Surrogate-model predictions

Formula  Symmetry  System  Functional  Remark  Result
rutile (TiO2)  -  complex of a vacancy on the oxygen site and an extra, interstitial cobalt atom  ML-HSE06  shallow levels aren't counted  thermodynamic charge transition level (+1/0) from the valence band 3.12 eV
monoclinic ZrO2  -  single P atom replacing O in the first coordination shell of one Al atom in place of a host Zr atom  ML-HSE06  shallow levels aren't counted  transition level above valence band (+7/+6) 0.15 eV
α-quartz SiO2  -  F_O substitutional defect immediately neighbouring a single S atom replacing O  ML-estimated HSE06  shallow levels aren't counted  energy of the +1/-1 transition above the valence band top 5.11 eV
o-HfO2  Pca21  complex of Hf at an O site and the O vacancy  ML-predicted HSE06  shallow levels aren't counted  energy of the +3/+2 transition above the valence band top 3.34 eV
h-BN  -  Na at an interstitial site next to a single Ca atom replacing B  ML-predicted HSE06  shallow levels aren't counted  (+1/0) level measured from the valence band maximum 1.18 eV
alpha-Al2O3  -  1NN complex of the Si-on-Al substitution with Li on the Al sublattice  ML-predicted HSE06  shallow levels aren't counted  position of the -1/-3 level above the VBM 7.77 eV
beta-Ga2O3  C2/m  nearest-neighbor pair of a Li_i interstitial and a gallium atom at an interstitial site  estimated HSE06  shallow levels aren't counted  thermodynamic charge transition level (+2/0) from the valence band 4.13 eV
HfZrO4  Pc  nitrogen substituting for oxygen next to zirconium in place of one oxygen atom, an ordered alloy  ML-estimated HSE06  shallow levels aren't counted  ε(+5/+3) referenced to the valence band edge 2.5 eV
cubic Y2O3  Ia-3  S on O's site next to S on O's site  estimated HSE06  shallow levels aren't counted  thermodynamic charge transition level (-1/-2) from the valence band 5.57 eV
silicon  -  complex of Pt substituting for Si and a Ni interstitial  surrogate HSE06  shallow levels aren't counted  (+1/0) level measured from the valence band maximum 0.25 eV
wurtzite ZnO  -  Mg_Zn-Ni_i complex  estimated HSE06  shallow levels aren't counted  transition level above valence band (+2/+1) 0.91 eV
beta-SiC  -  Cl substituting for C next to Sn at a site normally held by Si  ML-HSE06  shallow levels aren't counted  ε(+2/+1) above the valence band maximum 1.57 eV